Estimates for ideal, clean interfaces

Pm-3m ErMg(110) with a Fm-3m Al(110) overlayer
functional: ML-r2SCAN+rVV10
ideal work of separation (W_sep): 2.26 J/m^2

P63/mmc Al5C3N(0001) with a Pm-3n V3Sn(111) overlayer
functional: ML-r2SCAN+rVV10
remark: this method failed a lab check: work of separation
ideal work of separation (W_sep): 2.62 J/m^2

Fm-3m Co2FeAl(111) with a P41212 Ti5Si4(100) overlayer
functional: ML-r2SCAN+rVV10
ideal work of separation (W_sep): 4.7 J/m^2

Pa-3 RuTe2(100) on I4/mmm Ca4P2O(001)
functional: ML-r2SCAN+rVV10
ideal work of separation (W_sep): 0.57 J/m^2